Surrogate-model predictions

[ML-estimated r²SCAN+rVV10] film of pyrochlore Bi2Ir2O7 (110) on fcc Cu (100): work of separation = 1.9 J/m2
[ML-estimated r²SCAN+rVV10] film of β′-TaRu (101) on tetragonal MnIr (112): work of separation = 4.5 J/m2
[ML-estimated r²SCAN+rVV10] Fd-3m ZrMo2(110) on Fd-3m LiGa(110): work of separation = 3 J/m2
[ML-estimated r²SCAN+rVV10] film of orthorhombic Ge2ON2 (010) on hexagonal AlN (10-10): work of separation = 3.9 J/m2